Estimates from a network trained on simulations for materials that may not exist (not simulated directly):

Task: estimate the ML-r²SCAN+rVV10 result for LiNaTe [P4/nmm, tetragonal].
Answer: hole mass 0.92 m_e

Q: What does ML-r2SCAN give for the (510) surface of La2CuScS5 [Cmc21]?
A: The ionization energy is 5.02 eV.

Q: What does ML-HSE06 give for NiBeCa30O32 [Imm2, orthorhombic]?
A: The predicted band gap is 4.33 eV.

Task: estimate the ML-r²SCAN with HSE06's shift result for amorphous 28.7B2O3-52.9SiO2-18.4Nb2O5 (mol%) (remark: a learned potential made the glass; this method failed a lab check).
Answer: predicted Tauc gap 4.79 eV

Q: What does ML-r²SCAN and r²SCAN+rVV10 give for Rb3Tl3CdHg2Te9 [P-1]?
A: The static permittivity is 17.2.

Task: estimate the ML-r²SCAN+rVV10 with HSE06 band edges result for the bismuth indate (100) (Pna21)/MgO2H2(0001) (P-3m1) heterojunction.
Answer: valence offset (film less substrate) -0.09 eV

Q: What does ML-r²SCAN+U and HSE06 give for V3NbO10 [Pc, monoclinic]?
A: The static permittivity is 47.4.

Task: estimate the ML-HSE06 + SOC result for ZnO/Mg0.1875Cd0.1875Zn0.625O on ZnO(0001) (remark: this method failed a lab check).
Answer: electron barrier from the first layer into the second -0.21 eV

Q: What does ML-r²SCAN+rVV10 give for Cd4Te2SeO [Pnc2, orthorhombic]?
A: The mean lattice thermal conductivity with one isotope of each element at 300 K by the Boltzmann equation in r2SCAN is 1.87 W/(m K).

Q: What does ML-HSE06 give for NaBa3TaS6 [R-3c]?
A: The predicted band gap is 2.26 eV.

Task: estimate the ML-r2SCAN result for a neutral germanium monovacancy (V_{Ge}) in Fe2GeO5 [Imm2, orthorhombic] (Ge-rich).
Answer: defect formation energy 7.94 eV

Q: What does ML-r2SCAN give for europium in contact with O-terminated diamond(110)?
A: The interface energy is -2.95 J/m².

Q: What does ML-HSE06 give for BeCuAgGeO4 [I-4, tetragonal]?
A: The predicted band gap is 1.43 eV.

Task: estimate the ML-r2SCAN result for a Cu4Co3Hf2(110) slab [Pbcn, orthorhombic].
Answer: work function 4.29 eV

Q: What does ML-r²SCAN+rVV10 give for Sn3Zn4K2Sb2P4 [Cm, monoclinic]?
A: The energy of formation is -0.28 eV/atom.

Q: What does ML-r2SCAN give for PaNa3Te4 [Cmmm, orthorhombic]?
A: The mean electron mass is 10.4 m_e.